## orthorhombic LaCu2SnN in Cmcm, orthorhombic
ML-r2SCAN results
estimated E_gap: 0.00 eV

## monoclinic RbAt2 in C2/m, monoclinic
ML-r2SCAN+rVV10 results
estimated E_gap: 1.23 eV

## columbite-type manganese metavanadate
ML-r2SCAN+U results
estimated E_gap: 1.18 eV

## triclinic Ra4H2Os2CO14 in P-1, triclinic
ML-r2SCAN results
estimated E_gap: 0.68 eV